amorphous SiO2/HfO2 stack with an oxide layer whose cations are 50% beryllium and 50% praseodymium
functional: ML-r2SCAN
remark: a learned potential made the glass; this method failed a lab check; the HfO2 is largely crystalline
V_th shift: -0.331 V

amorphous SiO2/HfO2 stack with an oxide layer whose cations are 50% gallium and 50% calcium
functional: ML-r2SCAN
remark: a learned potential made the glass; this method failed a lab check; the HfO2 is largely crystalline
V_th shift: -0.451 V

amorphous SiO2/HfO2 stack with an oxide layer whose cations are 75% titanium and 25% scandium
functional: ML-r2SCAN
remark: a learned potential made the glass; this method failed a lab check; the HfO2 is largely crystalline
V_th shift: -0.066 V

amorphous SiO2/HfO2 stack with an oxide layer whose cations are 75% indium and 25% neodymium
functional: ML-r2SCAN
remark: a learned potential made the glass; this method failed a lab check; the HfO2 is largely crystalline
V_th shift: -0.275 V

a-SiO2/(Ga,In)O_x/a-HfO2 (interlayer with Ga:In = 50:50 and 10.9×10¹⁴ cations cm⁻²)
functional: ML-r2SCAN
remark: a learned potential made the glass; this method failed a lab check; the HfO2 is largely crystalline
V_th shift: -0.037 V

a-SiO2/(Zn,Ca)O_x/a-HfO2 (interlayer with Zn:Ca = 50:50 and 3.6×10¹⁴ cations cm⁻²)
functional: ML-r2SCAN
remark: a learned potential made the glass; this method failed a lab check; the HfO2 is largely crystalline
V_th shift: -0.661 V

amorphous SiO2/HfO2 with an oxide layer of 75% Te and 25% Lu
functional: ML-r2SCAN
remark: a learned potential made the glass; this method failed a lab check; the HfO2 is largely crystalline
V_th shift: -0.676 V

amorphous SiO2/HfO2 with an oxide layer of 75% Ho and 25% Ba
functional: ML-r2SCAN
remark: a learned potential made the glass; this method failed a lab check; the HfO2 is largely crystalline
V_th shift: -0.663 V

amorphous SiO2/HfO2 stack with an oxide layer whose cations are 75% tungsten and 25% magnesium
functional: ML-r2SCAN
remark: a learned potential made the glass; this method failed a lab check; the HfO2 is largely crystalline
V_th shift: -0.194 V

amorphous SiO2/HfO2 with an oxide layer of U, at 10.9×10¹⁴ cations/cm²
functional: ML-r2SCAN
remark: a learned potential made the glass; this method failed a lab check; the HfO2 is largely crystalline
V_th shift: -0.257 V

a-SiO2/(Pa,Ti)O_x/a-HfO2 (interlayer with Pa:Ti = 50:50 and 10.9×10¹⁴ cations cm⁻²)
functional: ML-r2SCAN
remark: a learned potential made the glass; this method failed a lab check; the HfO2 is largely crystalline
V_th shift: -0.150 V

amorphous SiO2/HfO2 stack with an oxide layer whose cations are 50% aluminum and 50% mercury
functional: ML-r2SCAN
remark: a learned potential made the glass; this method failed a lab check; the HfO2 is largely crystalline
V_th shift: -0.457 V